Surrogate-model predictions

crystal & symmetry & case & method & result \\
\hline
wurtzite GaN & P63mc & Hf on Ga's site next to Mg on Ga's site & surrogate HSE06 hybrid DFT & binding energy (positive if they attract) (Hf_Ga(+1) + Mg_Ga(-1) → Hf_Ga–Mg_Ga(0)) 0.54 eV \\
alpha-quartz silicon dioxide & P3$_2$21, no. 154 & P–Li defect pair (P$_\text{O}$–Li$_\text{i}$) & ML-HSE06 hybrid DFT & binding energy (positive if they attract) (between neutral defects) 4.84 eV \\
monoclinic hafnia & - & Nb–Ti defect pair (Nb$_\text{Hf}$–Ti$_\text{Hf}$) & estimated HSE06 hybrid DFT & binding energy (positive if they attract) (Nb_Hf(+1) + Ti_Hf(+1) → Nb_Hf–Ti_Hf(+2)) -0.1 eV \\